{"compound": "Ba6Zr2Cu3Ag2", "space_group": "Cm", "method": "ML-r²SCAN", "imaginary part of the interband dielectric function at 2 eV": 12.4}
{"compound": "tetragonal Pt1 Sr1 Y1", "space_group": "I4mm", "method": "ML-r²SCAN", "imaginary part of the interband dielectric function at 2 eV": 13.2}
{"compound": "monoclinic As7 Au18 Ca1 Pt7 Sc3", "space_group": "C2/m", "method": "ML-r²SCAN", "imaginary part of the interband dielectric function at 2 eV": 19.3}
{"compound": "tetragonal Ni4 Pd1 Ti5", "space_group": "P4/mmm", "method": "ML-r²SCAN", "imaginary part of the interband dielectric function at 2 eV": 10.8}
{"compound": "orthorhombic Ba1 Ca1 La2 Sc4", "space_group": "Pmmm", "method": "ML-r²SCAN", "imaginary part of the interband dielectric function at 2 eV": 16.7}
{"compound": "trigonal Cu3 Ga2 Zn1", "space_group": "P-3m1", "method": "ML-r²SCAN", "imaginary part of the interband dielectric function at 2 eV": 25.0}
{"compound": "Ta2Nb3V4Rh3", "space_group": "R3m", "method": "ML-r²SCAN", "imaginary part of the interband dielectric function at 2 eV": 35.8}
{"compound": "orthorhombic Pd4 Pt1 Ru1", "space_group": "Cmmm", "method": "ML-r²SCAN", "imaginary part of the interband dielectric function at 2 eV": 23.8}
{"compound": "tetragonal Ge2 In2 Nb1 Ni11 O2", "space_group": "P4/mmm", "method": "ML-r²SCAN", "imaginary part of the interband dielectric function at 2 eV": 19.0}
{"compound": "CaTi3As2Pt3Rh2", "space_group": "Amm2", "method": "ML-r²SCAN", "imaginary part of the interband dielectric function at 2 eV": 24.7}
{"compound": "cubic Ag1 Bi1 Ga1 Mn1", "space_group": "F-43m", "method": "ML-r²SCAN", "imaginary part of the interband dielectric function at 2 eV": 26.7}
{"compound": "Ba2MgPt2In3", "space_group": "Cmcm", "method": "ML-r²SCAN", "imaginary part of the interband dielectric function at 2 eV": 13.5}
{"compound": "Hf6MoSn", "space_group": "R-3", "method": "ML-r²SCAN", "imaginary part of the interband dielectric function at 2 eV": 22.3}
{"compound": "orthorhombic Au1 Ca1 Sc1 Zn1", "space_group": "Amm2", "method": "ML-r²SCAN", "imaginary part of the interband dielectric function at 2 eV": 9.4}
{"compound": "tetragonal Al1 As1 Ir1 Ni4", "space_group": "P4/mmm", "method": "ML-r²SCAN", "imaginary part of the interband dielectric function at 2 eV": 24.8}
{"compound": "trigonal Al2 C2 La1 Nb3", "space_group": "P3m1", "method": "ML-r²SCAN", "imaginary part of the interband dielectric function at 2 eV": 17.9}
{"compound": "orthorhombic Co3 Ti2", "space_group": "Cmce", "method": "ML-r²SCAN", "imaginary part of the interband dielectric function at 2 eV": 25.8}
{"compound": "hexagonal Al1 Nb1 Zn1", "space_group": "P-62m", "method": "ML-r²SCAN", "imaginary part of the interband dielectric function at 2 eV": 22.2}
{"compound": "orthorhombic Cr7 Ge2 Hf1 P2", "space_group": "Pmm2", "method": "ML-r²SCAN", "imaginary part of the interband dielectric function at 2 eV": 21.5}
{"compound": "tetragonal Ag1 Pd3 Ti8", "space_group": "P4/mmm", "method": "ML-r²SCAN", "imaginary part of the interband dielectric function at 2 eV": 29.2}
{"compound": "TaW2Mo8", "space_group": "C2/m", "method": "ML-r²SCAN", "imaginary part of the interband dielectric function at 2 eV": 27.9}
{"compound": "orthorhombic Ca1 Ir1 Ni1", "space_group": "Pnma", "method": "ML-r²SCAN", "imaginary part of the interband dielectric function at 2 eV": 21.4}
{"compound": "tetragonal thorium tetraboride (ThB4)", "space_group": "P4/mbm", "method": "ML-r²SCAN", "imaginary part of the interband dielectric function at 2 eV": 11.1}
{"compound": "Y3PdH5", "space_group": "Pmmm", "method": "ML-r²SCAN", "imaginary part of the interband dielectric function at 2 eV": 5.59}